Throughout this document, values are a machine-learned model's estimates of what the named functional would produce, not calculations or measurements. Some random noise has been added.

With the estimated DFT-HSE06 functional, the pairing energy for neutral defects (isolated defects minus complex) for a complex of a C-for-P substitution and an As-for-P substitution (CP–AsP) in 3C-gallium(III) phosphide works out to 0.33 eV.
For reference, the estimated DFT-HSE06 binding energy (positive if they attract) (between neutral defects) for Ga on W's site next to interstitial Li in 2H-WS2 (P63/mmc) is 1.2 eV.
If estimated DFT-HSE06 is used for a Sc–Zr defect pair (Sc_i–Zr_i) in cubic ZnTe, the resulting complex binding energy (neutral defects, > 0 is attractive) is 0.9 eV.
With exchange and correlation described by estimated DFT-HSE06, the complex binding energy (neutral defects, positive = bound) for F on P's site next to interstitial Co in zinc-blende GaP (F-43m) is 1.74 eV.
The estimated DFT-HSE06 value of the binding energy (positive if they attract) (between neutral defects) for Zn_Zr–Cl_O in monoclinic zirconium dioxide (P21/c) is 5.9 eV.
In estimated DFT-HSE06, the binding energy Eb (neutral pair from neutral constituents, positive = bound) associated with Cu(i)–Ag(i) in ferroelectric orthorhombic HfO2 is about 0.5 eV.
With exchange and correlation described by estimated DFT-HSE06, the pairing energy for neutral defects (isolated defects minus complex) for Ca incorporated on the Si sublattice complexed with Au incorporated on the Si sublattice (Ca$_\text{Si}$–Au$_\text{Si}$) in 3C-SiC is 0.7 eV.
Applied to the (N_O–Se_O) defect complex in wurtzite BeO, estimated DFT-HSE06 gives the binding energy of the complex (energy cost of separating the pair) for neutral defects as 2.00 eV.
In the case of the Cl-Be pair (Clᵢ–Be_C) in diamond (carbon), the binding energy (positive if they attract) (between neutral defects) from estimated DFT-HSE06 is 6.85 eV.
Checked the estimated DFT-HSE06 binding energy E_b (neutral pair from neutral constituents, positive = bound) for B on La's site next to Bi on O's site in hexagonal La2O3 (P-3m1) and got 2.5 eV.
